Surrogate-model predictions

- Im-3m Cs(100) on Fm-3m Th(100): ML-estimated r2SCAN+rVV10 ideal work of separation (W_sep) 0.44 J m-2
- body-centered cubic W(110) grown on tetragonal WSi2(001): ML-estimated r2SCAN+rVV10 ideal work of separation (W_sep) 4.84 J m-2